A fitted model's guesses for real and hypothetical materials (not first-principles results)

Crystal & Symmetry & Case & Method & Result \\
\hline
Mg₂Co₃Si & R-3m, No. 166 & - & ML-r2SCAN meta-GGA & imaginary part of the interband dielectric function at 0.75 eV 47.4 \\
ordered Hg₀.₂₅Zn₀.₇₅Se & Pmn2₁, No. 31 & As_Se defect & ML-r2SCAN+rVV10, against HSE06's band edges & depth of the deepest CTL from the closest band edge 0.473 eV \\
Sc₁₅VRu₈Pd₈ & F-43m, No. 216 & - & ML-r2SCAN meta-GGA & magnetic energy difference ΔE = E_other − E_FM (lowest-energy other order) -5 meV per magnetic atom \\
K₉Co₇F₂₄ & C2, No. 5 & - & ML-r2SCAN+U & estimated direct gap E_g^dir 2.34 eV \\
Li₂ThO₃ & C2/c, No. 15 & 300 K & ML-r2SCAN meta-GGA & C_V/V 2.74 MJ/(m³ K) \\
Sc₃HfN & Amm2, No. 38 & - & ML-r2SCAN meta-GGA & imaginary dielectric function ε_2(633 nm) 14.7 \\
CaSc₂Sr₂ & I4/mmm, No. 139 & - & ML-r2SCAN meta-GGA & reflectivity for light of wavelength 650 nm 62.5 % \\
Zr7Ti4Ga6Mo3Ru5 & I-4c2 & - & ML-r2SCAN meta-GGA & imaginary part of the interband dielectric function at 3 eV 21.7 \\
SrMo₂O₇ & C2, No. 5 & - & ML-r2SCAN meta-GGA & elastic modulus 33.8 GPa \\
Sr₁₂In₁₄O₃₃ & I-4, No. 82 & - & ML-PBE0, of the electrons alone, at long wavelengths & birefringence δ 0.021 \\
La₃Pt₂MgIn₃ & P2₁/m, No. 11 & - & ML-r2SCAN meta-GGA & B/G 2.33 \\
Nd₃SmGe₄Cl₄O₁₂ & P-1, No. 2 & - & ML-r2SCAN meta-GGA & highest longitudinal-optic (LO) polar mode frequency 880 cm⁻¹ \\
LaCd₂O₂(AsO₄) & Cmc2₁, No. 36 & - & ML-r2SCAN meta-GGA & abs(d_h) 1.51 pC/N \\
TmTe₃ & P2₁/m, No. 11 & - & ML-r2SCAN+rVV10 & g(E_F) 0.215 per eV per atom \\
Li2U2SnO8Cl2 & P-1 & - & ML-r2SCAN shifted to the HSE06 gap & direct absorption onset at α = 1 μm⁻¹ 3.85 eV \\
Ag₂HgSiTe₄ & Pmn2₁, No. 31 & - & ML-r2SCAN meta-GGA & energy separation ΔE to the next valence band 0.006 eV \\